Rough figures, taken from calculations and perturbed at random.

For reference, the approximate DFT (r2SCAN) interface segregation energy with respect to a bulk-like site in In0.5Al0.5As for the N-on-As substitutional defect at the interface of In0.5Al0.5As on (001)-oriented In0.5Ga0.5As (2D concentration of 1.44×10¹⁴ atoms per cm²) is 0.00 eV.
Note on P substituting for Si in plane 4 (site 3, 4 Si neighbors) at the a-Co0.50Si0.50/Si interface, sample 2: segregation energy E_seg from the bulk with approximate HSE06+SOC is about -0.6 eV.
The table lists the approximate r²SCAN+rVV10 unrelaxed work of adhesion for Cu(100)/monolayer arsenene as 1.07 J/m².
The approximate DFT (r2SCAN) (1+/2+) double donor level above the valence band for the N_{O}-Si_{Al} associate in corundum (aluminium oxide) is -0.10 eV.
The approximate hybrid DFT (HSE06) result for the (1-/0) acceptor level below the conduction band of the B_{Al}-Y_{Al} associate in wurtzite aluminium nitride (P6_3mc) is 0.5 eV.
Here the Schottky barrier to the conduction band for C2/m NbSb2(20-1) on C2/c Ta2O5(100) (remark: this method failed a lab check: a barrier's change between two metals on one substrate) is given by approximate r²SCAN+rVV10 with HSE06 band edges as 0.51 eV.
Turning to Sc in the Ag matrix (T = 550 K), the approximate DFT (r2SCAN) segregation energy at the most favorable site amounts to about -0.29 eV.
